# Neural-network predictions for real and hypothetical materials (not simulated directly)

Calculations on cubic Pt1 Ti1 V2 (space group #216) with ML-r²SCAN yield a predicted electronic band gap of 0.00 eV.